Surrogate-model predictions

monoclinic HfO2, Al–O defect pair (Al_Hf–O_i) by ML-estimated HSE06 => binding energy (positive if they attract) (Al_Hf(-1) + O_i(0) → Al_Hf–O_i(-1)) 0.63 eV